C$_{16}$H$_{13}$N$_3$O$_4$ (space group #2), (101) face by ML-r2SCAN+rVV10 → IP 5.66 eV
CuBi$_2$LiSe$_4$ (space group #26), (010) face by ML-r²SCAN → IP 5.07 eV
ordered In$_{0.25}$Ga$_{0.75}$P (space group #121), (102) face by ML-r²SCAN → IP 5.54 eV
Mg8TaS4O6 (space group R-3m), (10-14) surface by ML-r2SCAN+rVV10 → IP 2.88 eV
B$_3$GaO$_6$ (space group #148), (21$\bar{3}$4) face by ML-r²SCAN → IP 7.53 eV
MnCd$_3$Se$_4$ (space group #215), (100) face by ML-r2SCAN+rVV10 → IP 5.55 eV
DySbB$_2$O$_6$ (space group #148), (10$\bar{1}$4) face by ML-r2SCAN+rVV10 (remark: 4f levels left out) → IP 5.89 eV
RbTlCl$_4$ (space group #15), (100) face by ML-r2SCAN+U → IP 7.65 eV
WAmRaKO$_6$ (space group #216), (210) face by ML-r²SCAN → IP 3.00 eV
ordered ZnSb$_{0.5}$As$_{0.5}$ (space group #29), (010) face by ML-r2SCAN+rVV10 → IP 4.73 eV
Cu$_3$CdIn$_2$O$_{10}$B$_2$ (space group #55), (001) face by ML-r²SCAN → IP 5.43 eV
HfSrO$_3$ (space group #62), (101) face by ML-r²SCAN → IP 5.06 eV
Ba15Te4Se11 (space group P21), (001) surface by ML-r²SCAN → IP 4.09 eV
Zn$_2$GeO$_4$ (space group #91), (100) face by ML-r²SCAN → IP 6.24 eV
ZrO$_2$ (space group #205), (111) face by ML-r²SCAN → IP 7.20 eV
Mn$_7$B$_2$I$_{14}$ (space group #147), (0001) face by ML-r2SCAN+U+rVV10 → IP 5.72 eV
ThNa$_2$P$_2$ (space group #164), (01$\bar{1}$1) face by ML-r²SCAN → IP 3.65 eV
Ba3MgTe2S3 (space group P21), (100) surface by ML-r2SCAN+rVV10 → IP 4.02 eV
AlIrSc$_2$H$_{12}$ (space group #160), (11$\bar{2}$0) face by ML-r²SCAN → IP 6.12 eV
MgTl$_2$SiS$_4$ (space group #121), (102) face by ML-r2SCAN+rVV10 → IP 5.29 eV
CoGaRhO4 (space group P4122), (110) surface by ML-r2SCAN+U → IP 5.07 eV
Cs2RbZn2Br7 (space group P63mc), (0001) surface by ML-r2SCAN+rVV10 → IP 6.01 eV
TbRbCl$_4$ (space group #2), (111) face by ML-r2SCAN+rVV10 (remark: 4f levels left out) → IP 7.39 eV
TiTl3V3O14 (space group Pmmm), (010) surface by ML-r2SCAN+rVV10 → IP 7.94 eV